Surrogate-model predictions

## RuAl(110)/FeB-structured HfSi(111) stack
ML-predicted r²SCAN+rVV10 results
remark: this method has passed no lab check, and failed one on pairs that react
work of separation: 3.67 J m-2

## NbB(001)/Y2Si2O7(010) interface
ML-predicted r²SCAN+rVV10 results
remark: this method failed a lab check: work of separation
work of separation: 1.46 J m-2

## PtSn2(111)/ScB2(10-11) interface
ML-predicted r²SCAN+rVV10 results
work of separation: 1.7 J m-2

## I4/mcm Ta5Si3(110) on P-6m2 WC(11-20)
ML-predicted r²SCAN+rVV10 results
work of separation: 4.78 J m-2

## Re(0001)/anti-CdI2-structured Nb2C(01−11) stack
ML-predicted r²SCAN+rVV10 results
remark: this method has passed no lab check, and failed one on pairs that react
work of separation: 4.49 J m-2

## Na(100)/InGaO3(11-20) interface
ML-predicted r²SCAN+rVV10 results
remark: this method failed a lab check: work of separation
work of separation: 2.19 J m-2

## Pd4S(001)/CoSi(100) interface
ML-predicted r²SCAN+rVV10 results
work of separation: 3.72 J m-2

## Cr2AlC(10-10)/CdGeAs2(110) interface
ML-predicted r²SCAN+rVV10 results
remark: this method failed a lab check: work of separation
work of separation: 1.28 J m-2